Al3Ga2As3P2 in P4/m by ML-DFT (r2SCAN) -> mean electron effective mass 0.36 m_e
In3CrF6 in Fm-3m by ML-r2SCAN+U+rVV10 -> mean electron effective mass 0.51 m_e
K8Mn8InSb7O32 in P-1 by ML-r2SCAN+U -> mean electron effective mass 0.50 m_e
Ba3AlP3 in Pnma by ML-r2SCAN+rVV10 -> mean electron effective mass 0.50 m_e
Ba(AsF6)2 in P1 by ML-r2SCAN+rVV10 -> mean electron effective mass 0.95 m_e
Y13Th3CrN21 in R3 by ML-DFT (r2SCAN) -> mean electron effective mass 6.9 m_e
BaCoS2 in P2_1/m by ML-DFT (r2SCAN) -> mean electron effective mass 2.53 m_e
BaCu2Sn2O7 in Pnma by ML-DFT (r2SCAN) -> mean electron effective mass 2.42 m_e
KTmSe2 in R-3m by ML-r2SCAN+rVV10 -> mean electron effective mass 0.50 m_e
Cs4Cu3SnTe6 in Pccn by ML-r2SCAN+rVV10 -> mean electron effective mass 1.67 m_e
Mn2TiO3 in Cmc21 by ML-HSE06 with spin-orbit coupling where it matters, over all directions -> mean electron effective mass 1.00 m_e
CaTi(VS4)2 in P1 by ML-r2SCAN+U -> mean electron effective mass 2.8 m_e
CBr3F in Pbca by ML-r2SCAN+rVV10 -> mean electron effective mass 3.4 m_e
Cu5Sr2O10 in P-1 by ML-r2SCAN+U -> mean electron effective mass 4.5 m_e
KRbCd2Sb2 in P-3m1 by ML-r2SCAN+rVV10 -> mean electron effective mass 0.071 m_e
C2H2Cs2N10 in P2_12_12_1 by ML-r2SCAN+rVV10 -> mean electron effective mass 8.4 m_e